Machine-learning estimates, not calculations

ML-r2SCAN+rVV10 gives P6/mmm ThIr5(0001) grown on I-42m Cu2CdSnTe4(001) (remark: this method failed a lab check: work of separation) a work of separation of 2.25 J m-2.
ML-r2SCAN+rVV10 predicts that I4/mcm Mo2B(211) on Fm-3m BaO(100) (remark: this method failed a lab check: work of separation) has a work of separation of 1.6 J m-2.
ML-r2SCAN+rVV10 predicts that P6_3/mmc Co(10-10) grown on P-3m1 PtSe2(0001) has a work of separation of 1.58 J m-2.
ML-r2SCAN+rVV10 gives Fm-3m TiN(100) grown on Cmcm ZrSi(111) a work of separation of 1.41 J m-2.
ML-r2SCAN+rVV10 predicts that P-3m1 CaI2(0001) grown on P-3c1 Mg4Nb2O9(0001) has a work of separation of 0.27 J m-2.
ML-r2SCAN+rVV10 predicts that P4/nmm LaOCl(001) on Fm-3m CoO(100) has a work of separation of 0.54 J m-2.
ML-r2SCAN+rVV10 gives Pm-3m BaMoO3(110) grown on I4/mcm CuAl2(110) a work of separation of 1.77 J m-2.
ML-r2SCAN+rVV10 predicts that Pnma SrRuO3(100) grown on R-3m Ba3V2O8(01-12) (remark: this method failed a lab check: work of separation) has a work of separation of 1.27 J m-2.